The (011) surface of Mg2Ag8Al in Immm was studied in ML-r2SCAN, where its WF equals 4.10 eV.
K3LaOs2Si2O12 in Pn-3 was studied in ML-HSE06, where its estimated energy gap equals 2.02 eV.
Within ML-r2SCAN, NbCo2Ga in contact with O-terminated diamond (100) is found to have an interface energy of -2.00 J/m2.
YHfRh2 in P4/mmm was studied in ML-r2SCAN, where its estimated energy gap equals 0.00 eV.